Surrogate-model predictions

Compound	Theory	Remark	Work of separation [J/m²]
Cs2GeF6(110) (Fm-3m) grown on SnTe(110) (Fm-3m)	surrogate r²SCAN+rVV10	-	0.26
TaS3(10-1) (P21/m) grown on Pt2Si3(0001) (P63/mmc)	surrogate r²SCAN+rVV10	-	0.83
YIr2(110) (Fd-3m) grown on SrMg(110) (Pm-3m)	surrogate r²SCAN+rVV10	-	2.91
LaSb(100) (Fm-3m) grown on HfSi(210) (Pnma)	surrogate r²SCAN+rVV10	-	1.41
P4/mbm Ta3B2(111) on I4/mmm Pt2Si(112)	surrogate r²SCAN+rVV10	-	4.01
FeAl6(001) (Cmcm) grown on GaS(0001) (P63/mmc)	surrogate r²SCAN+rVV10	this method failed a lab check: work of separation	0.55
Co2B(101) (I4/mcm) grown on HgF2(110) (Fm-3m)	surrogate r²SCAN+rVV10	this method failed a lab check: work of separation	2.41
Nb2AlC(0001) (P63/mmc) grown on CuAlS2(103) (I-42d)	surrogate r²SCAN+rVV10	this method failed a lab check: work of separation	2.96
TbHg(111) (Pm-3m) grown on ScSe(100) (Fm-3m)	surrogate r²SCAN+rVV10	-	1.31
Ca(001) bonded to BaO-terminated BaSnO3(001)	surrogate r²SCAN+rVV10	this method failed a lab check: a work of adhesion's change between two substrates	0.97
Ca(001) bonded to C54-type TiSi2(010)	surrogate r²SCAN+rVV10	this method has passed no lab check, and failed one on pairs that react	2.03
Hf2Si(101) (I4/mcm) grown on Pb(100) (Fm-3m)	surrogate r²SCAN+rVV10	-	1.97